Machine-learning estimates, not calculations

HfO2 (Pca21), complex of a W atom occupying a Hf site and an extra, interstitial C atom by ML-predicted HSE06 => binding energy (positive if they attract) (W_Hf(+1) + C_i(0) → W_Hf–C_i(+1)) 1.41 eV
4H-SiC (P63mc), one Sc atom in place of a host Si atom with O on the C sublattice as its nearest neighbour by ML-predicted HSE06 => binding energy associated with O_C(+1) + Sc_Si(-1) → O_C–Sc_Si(0) 2 eV